- Be6Zn4Pb2Br2O11 in P1: ML-r²SCAN+rVV10 effective mass (holes) 2.48 m_e
- Sr2MnMoO6 in I4/m: ML-r²SCAN+U effective mass (holes) 1.89 m_e
- K18Sr6Pb6O29 in P-1: ML-r2SCAN effective mass (holes) 13.3 m_e
- Sc6Ti6V10Fe3O34 in P21/c: ML-r²SCAN+U effective mass (holes) 16.2 m_e
- IrB<sub>26</sub>N<sub>27</sub> in Cm: ML-r²SCAN+rVV10 effective mass (holes) 2.46 m_e
- GaSi<sub>4</sub>BiO<sub>11</sub> in P1: ML-r2SCAN effective mass (holes) 5.4 m_e
- BaMg<sub>2</sub>Sb<sub>2</sub> in Fddd: ML-r²SCAN+rVV10 effective mass (holes) 0.50 m_e
- Rb2ZnZr3S8 in R3m: ML-r²SCAN+rVV10 effective mass (holes) 0.99 m_e
- AgMgP<sub>2</sub>O<sub>7</sub> in C2: ML-r2SCAN effective mass (holes) 6.5 m_e
- Cs3Sn2Br4Cl3 in Imm2: ML-r²SCAN+rVV10 effective mass (holes) 0.179 m_e
- La<sub>4</sub>Sc<sub>2</sub>Si<sub>2</sub>Te<sub>3</sub>O<sub>10</sub> in I4<sub>1</sub>/amd: ML-r2SCAN effective mass (holes) 0.83 m_e
- SrZnSe<sub>2</sub> in I-42d: ML-r²SCAN+rVV10 effective mass (holes) 0.66 m_e
- Rb2CeSe3O12 in R-3m: ML-r2SCAN effective mass (holes) 4.6 m_e
- BiH<sub>4</sub> in C2/m: ML-r²SCAN+rVV10 effective mass (holes) 0.70 m_e
- YGe<sub>2</sub>TaO<sub>8</sub> in Cm: ML-r2SCAN effective mass (holes) 3.7 m_e
- NaMgBi in Pbca: ML-r²SCAN+rVV10 effective mass (holes) 0.44 m_e